Q: What does ML-r²SCAN+rVV10 with HSE06 band edges give for a film of P-3m1 tantalum hemicarbide (01-11) on R-3m KPrTe2(10-14), coincidence cell 2 (remark: this method failed a lab check; 4f levels left out)?
A: The Φ_Bn is 0.29 eV.

Q: What does ML-r²SCAN+rVV10 with HSE06 band edges give for a film of Fm-3m iridium(110) on Fm-3m lead sulfide (100) (remark: this method failed a lab check)?
A: The Φ_Bn is -0.01 eV.

Q: What does ML-r²SCAN+rVV10 with HSE06 band edges give for a film of R-3c nickel carbide (01-12) on P6_3/mmc molybdenum diselenide (0001) (remark: this method failed a lab check)?
A: The Φ_Bn is 0.55 eV.

Task: estimate the ML-r²SCAN+rVV10 with HSE06 band edges result for Fm-3m NbC(100) on P21/c HfO2(11-1) (remark: this method failed a lab check).
Answer: Φ_Bn 1.72 eV

Task: estimate the ML-r²SCAN+rVV10 with HSE06 band edges result for a film of I4_1md niobium arsenide (001) on P-3m1 SrMg2N2(10-11) (remark: this method failed a lab check).
Answer: Φ_Bn 0.81 eV

Q: What does ML-r²SCAN+rVV10 with HSE06 band edges give for a film of Fm-3m lanthanum(100) on I-42d cadmium silicon arsenide (110) (remark: this method failed a lab check)?
A: The Φ_Bn is 0.56 eV.

Task: estimate the ML-r²SCAN+rVV10 with HSE06 band edges result for a film of Fm-3m lead(111) on Pm-3m barium zirconate (100), coincidence cell 2 (remark: this method failed a lab check).
Answer: Φ_Bn 1.28 eV

Task: estimate the ML-r²SCAN+rVV10 with HSE06 band edges result for a film of P4/nmm zirconium silicon sulfide (001) on P4_2/nmc zirconia(100) (remark: this method failed a lab check).
Answer: Φ_Bn 3.27 eV